# Predictions of a model fitted to DFT for possibly hypothetical materials

formula  space group  theory  lightness in the CIE L*a*b* color space
CoBaGe  Pnma  ML-DFT-r2SCAN  69.8
VGeAs  C2/m, No. 12  ML-DFT-r2SCAN  78.3
Ti4Nb2Bi  C2  ML-DFT-r2SCAN  79.3
intermetallic LaMn<sub>3</sub>In<sub>3</sub>  Pmmn, No. 59  ML-DFT-r2SCAN  78.7
intermetallic Ca<sub>3</sub>Y<sub>16</sub>ZrGa<sub>8</sub>  R-3m, No. 166  ML-DFT-r2SCAN  76.8
Cu<sub>4</sub>Y<sub>34</sub>Ge<sub>3</sub>Te<sub>11</sub>Se<sub>12</sub>  P-6m2, No. 187  ML-DFT-r2SCAN  62.4
Bi<sub>2</sub>Ba<sub>6</sub>AsS  P2<sub>1</sub>/c, No. 14  ML-r²SCAN+rVV10  63.6
Ti<sub>6</sub>Sb<sub>3</sub>AsP<sub>2</sub>  C2/m, No. 12  ML-r²SCAN+rVV10  74.1
VNi<sub>2</sub>C (vanadium nickel carbide)  Cmcm, No. 63  ML-DFT-r2SCAN  80.9
InLa<sub>6</sub>Si<sub>2</sub>Te<sub>3</sub>  C2/m, No. 12  ML-r²SCAN+rVV10  63.5
SrCu2Si  Cmcm  ML-DFT-r2SCAN  76.7
intermetallic BaPdIn  Cmcm, No. 63  ML-DFT-r2SCAN  76.2
Ni<sub>2</sub>GeMg  Fm-3m, No. 225  ML-DFT-r2SCAN  70.4
TaAlBi2Ru2O13  P-31c  ML-DFT-r2SCAN  55.5
La<sub>4</sub>AlP (lanthanum aluminum phosphide)  P2/c, No. 13  ML-DFT-r2SCAN  78.7
Pd3PtSi4  Pm  ML-DFT-r2SCAN  73.6